Estimates from a network trained on simulations for possibly hypothetical materials.

| Crystal | Functional | Remark | Barrier height for electrons going from the first layer to the second layer [eV] |
|---|---|---|---|
| In₀.₈₇₅Al₀.₁₂₅As₀.₅₆₂₅P₀.₄₃₇₅/InAs₁₋ₓPₓ (x = 0.75) heterojunction grown on InP(001) | ML-HSE06 with spin–orbit coupling | this method failed a lab check | 0.0 |
| MgS0.9375Te0.0625/In0.5625Al0.4375As0.0625P0.9375 on GaAs(001) | ML-HSE06 with spin–orbit coupling | this method failed a lab check | -0.2 |
| In₀.₈₁₂₅Al₀.₁₈₇₅As₀.₁₈₇₅P₀.₈₁₂₅/In₀.₄₃₇₅Al₀.₅₆₂₅As₀.₆₈₇₅Sb₀.₃₁₂₅ heterojunction grown on InP(001) | ML-HSE06 with spin–orbit coupling | this method failed a lab check | 0.3 |
| In₀.₁₈₇₅Ga₀.₈₁₂₅As₀.₀₆₂₅Sb₀.₉₃₇₅/InₓAl₁₋ₓAs (x = 0.875) heterojunction grown on InP(001) | ML-HSE06 with spin–orbit coupling | this method failed a lab check | -0.7 |
| InAs₁₋ₓPₓ (x = 0.9375)/MgSe₁₋ₓTeₓ (x = 0.0625) heterojunction grown on InP(001) | ML-HSE06 with spin–orbit coupling | this method failed a lab check | 0.8 |
| InₓAl₁₋ₓP (x = 0.5)/AlₓGa₁₋ₓAs (x = 0.6875) heterojunction grown on InAs(110) | ML-HSE06 with spin–orbit coupling | this method failed a lab check | 0.1 |
| In₀.₄₃₇₅Ga₀.₅₆₂₅As₀.₇₅P₀.₂₅/InP₁₋ₓSbₓ (x = 0.875) heterojunction grown on In₀.₅₆₂₅Al₀.₄₃₇₅Sb(001) | ML-HSE06 with spin–orbit coupling | this method failed a lab check | 0.6 |
| ZnS₁₋ₓSeₓ (x = 0.625)/GaAs₁₋ₓPₓ (x = 0.1875) heterojunction grown on AlAs(001) | ML-HSE06 with spin–orbit coupling | this method failed a lab check | 0.0 |
| In₀.₂₅Ga₀.₇₅As₀.₅Sb₀.₅/In₀.₅Al₀.₃₇₅Ga₀.₁₂₅As heterojunction grown on InAs(001) | ML-HSE06 with spin–orbit coupling | this method failed a lab check | 0.1 |
| In0.3125Al0.3125Ga0.375As0.5Sb0.5/In0.25Al0.75P on GaAs(001) | ML-HSE06 with spin–orbit coupling | this method failed a lab check | -0.2 |
| In0.5Ga0.5As0.0625Sb0.9375/In0.9375Al0.0625As on AlAs0.125Sb0.875(001) | ML-HSE06 with spin–orbit coupling | this method failed a lab check | -0.6 |
| In0.125Al0.625Ga0.25As/AlAs0.5625P0.4375 on InAs(110) | ML-HSE06 with spin–orbit coupling | this method failed a lab check | 0.0 |
| In0.1875Ga0.8125As/Zn0.875Mg0.125Se on Ge(110) | ML-HSE06 with spin–orbit coupling | this method failed a lab check | 0.2 |
| In0.25Ga0.75As0.4375P0.5625/GaAs0.9375Sb0.0625 on In0.25Ga0.75P(001) | ML-HSE06 with spin–orbit coupling | this method failed a lab check | -0.1 |
| In₀.₁₈₇₅Al₀.₈₁₂₅As₀.₃₇₅P₀.₆₂₅/AlP heterojunction grown on GaP(110) | ML-HSE06 with spin–orbit coupling | this method failed a lab check | 0.1 |
| Zn0.5625Mg0.4375Te/Hg0.1875Cd0.8125Se on CdSe0.6875Te0.3125(001) | ML-HSE06 with spin–orbit coupling | this method failed a lab check | -1.6 |
| InₓGa₁₋ₓAs (x = 0.6875)/In₀.₇₅Al₀.₁₈₇₅Ga₀.₀₆₂₅As heterojunction grown on InP(001) | ML-HSE06 with spin–orbit coupling | this method failed a lab check | 0.2 |
| InₓGa₁₋ₓAs (x = 0.9375)/In₀.₆₂₅Ga₀.₃₇₅As₀.₂₅P₀.₇₅ heterojunction grown on Ge(110) | ML-HSE06 with spin–orbit coupling | this method failed a lab check | 0.5 |
| In₀.₃₇₅Ga₀.₆₂₅As₀.₃₇₅Sb₀.₆₂₅/MgS₁₋ₓTeₓ (x = 0.5625) heterojunction grown on AlAs₀.₅₅Sb₀.₄₅(001) | ML-HSE06 with spin–orbit coupling | this method failed a lab check | 0.9 |
| Al0.1875Ga0.8125N/In0.1875Al0.8125N on AlN(0001) | ML-HSE06 with spin–orbit coupling | this method failed a lab check | 0.0 |
| In0.125Al0.6875Ga0.1875N/Cd0.1875Zn0.8125O on GaN(0001) | ML-HSE06 with spin–orbit coupling | this method failed a lab check | -1.2 |
| Si₀.₁₅₆₂₅Ge₀.₇₁₈₇₅Sn₀.₁₂₅/Si₁₋ₓSnₓ (x = 0.09375) heterojunction grown on Si₀.₄₃₇₅Ge₀.₅₆₂₅(001) | ML-HSE06 with spin–orbit coupling | this method failed a lab check | -0.4 |
| Ge/AlSb heterojunction grown on In₀.₇₅Al₀.₂₅As(001) | ML-HSE06 with spin–orbit coupling | this method failed a lab check | 0.8 |
| In₀.₁₈₇₅Al₀.₃₇₅Ga₀.₄₃₇₅N/GaN heterojunction grown on Al₀.₄₃₇₅Ga₀.₅₆₂₅N(0001) | ML-HSE06 with spin–orbit coupling | this method failed a lab check | 0.1 |
| Al₀.₉₃₇₅Ga₀.₀₆₂₅As₀.₅₆₂₅P₀.₄₃₇₅/GaAs₁₋ₓPₓ (x = 0.5) heterojunction grown on GaAs(001) | ML-HSE06 with spin–orbit coupling | this method failed a lab check | 0.3 |
| In₀.₁₂₅Al₀.₄₃₇₅Ga₀.₄₃₇₅Sb/GaSb heterojunction grown on In₀.₈₇₅Al₀.₁₂₅As(001) | ML-HSE06 with spin–orbit coupling | this method failed a lab check | -0.2 |
| Al0.375Ga0.625As/Zn0.875Mg0.125Se on Si0.875Sn0.125(001) | ML-HSE06 with spin–orbit coupling | this method failed a lab check | -0.2 |
| InₓAl₁₋ₓP (x = 0.0625)/Al₀.₉₃₇₅Ga₀.₀₆₂₅As₀.₆₈₇₅P₀.₃₁₂₅ heterojunction grown on GaAs(001) | ML-HSE06 with spin–orbit coupling | this method failed a lab check | 0.3 |
| Al₀.₅₆₂₅Ga₀.₄₃₇₅As₀.₉₃₇₅P₀.₀₆₂₅/Si heterojunction grown on GaAs(001) | ML-HSE06 with spin–orbit coupling | this method failed a lab check | -0.8 |
| GaAs₁₋ₓPₓ (x = 0.25)/AlAs₁₋ₓPₓ (x = 0.4375) heterojunction grown on Ge(001) | ML-HSE06 with spin–orbit coupling | this method failed a lab check | -0.3 |
| InₓGa₁₋ₓAs (x = 0.5)/AlAs₁₋ₓPₓ (x = 0.1875) heterojunction grown on InP(110) | ML-HSE06 with spin–orbit coupling | this method failed a lab check | 0.6 |
| Al₀.₈₇₅Ga₀.₁₂₅As₀.₀₆₂₅Sb₀.₉₃₇₅/In₀.₅₆₂₅Al₀.₄₃₇₅As₀.₇₅Sb₀.₂₅ heterojunction grown on InP(001) | ML-HSE06 with spin–orbit coupling | this method failed a lab check | -0.4 |